Estimates for ideal, clean interfaces

BaO$_2$H$_2$ (001) on a Rb$_2$Se$_3$ (110) substrate by ML-r2SCAN+rVV10 -> work of separation W$_{sep}$ 0.66 J m-2
CaZnF$_4$ (001) on a cubic C (110) substrate by ML-r2SCAN+rVV10 -> work of separation W$_{sep}$ 0.34 J m-2
I4/mmm Sr4P2O(101) on R-3m KLaTe2(0001) by ML-r2SCAN+rVV10 -> work of separation W$_{sep}$ 0.74 J m-2
Ta$_2$Ni (110) on a NbO (110) substrate by ML-r2SCAN+rVV10 -> work of separation W$_{sep}$ 4.15 J m-2
I41/amd Mo2N(001) on I4/mmm ZrH2(101) by ML-r2SCAN+rVV10 -> work of separation W$_{sep}$ 2.91 J m-2
hexagonal NbN (10$\bar{1}$0) on an YPt$_2$ (111) substrate by ML-r2SCAN+rVV10 -> work of separation W$_{sep}$ 2.49 J m-2
SrMg$_2$N$_2$ (0001) on a BaI$_2$ (001) substrate by ML-r2SCAN+rVV10 -> work of separation W$_{sep}$ 0.43 J m-2
In (101) in contact with C (111) (diamond type) by ML-r2SCAN+rVV10 (remark: this method failed its lab check) -> work of separation W$_{sep}$ 0.55 J m-2
TiSi$_2$ (010) [Cmcm] on a MgTe$_2$ (100) substrate by ML-r2SCAN+rVV10 (remark: this method failed a lab check: work of separation) -> work of separation W$_{sep}$ 1.37 J m-2
V$_3$Si (111) on a NaLuS$_2$ (0001) substrate by ML-r2SCAN+rVV10 (remark: this method failed a lab check: work of separation) -> work of separation W$_{sep}$ 1.04 J m-2
Ti$_2$GaN (0001) on a Mg$_4$Ta$_2$O$_9$ (0001) substrate by ML-r2SCAN+rVV10 (remark: this method failed a lab check: work of separation) -> work of separation W$_{sep}$ 2.52 J m-2
Cr (100) on a CuGaO$_2$ (11$\bar{2}$0) substrate by ML-r2SCAN+rVV10 (remark: this method failed a lab check: work of separation) -> work of separation W$_{sep}$ 2.22 J m-2
TiSe (10$\bar{1}$0) on a Ca$_4$Bi$_2$O (001) substrate by ML-r2SCAN+rVV10 (remark: this method failed a lab check: work of separation) -> work of separation W$_{sep}$ 0.43 J m-2
Ir (001) in contact with W5Si3-structured Mo$_5$Si$_3$ (101) by ML-r2SCAN+rVV10 (remark: this method has passed no lab check, and failed one on pairs that react) -> work of separation W$_{sep}$ 5.45 J m-2
Pnma Ru2Si(010) on F-43m GaP(110) by ML-r2SCAN+rVV10 (remark: this method failed a lab check: work of separation) -> work of separation W$_{sep}$ 2.79 J m-2
Zr (0001) on an AlN (0001)A substrate by ML-r2SCAN+rVV10 (remark: this method failed a lab check: work of separation) -> work of separation W$_{sep}$ 3.48 J m-2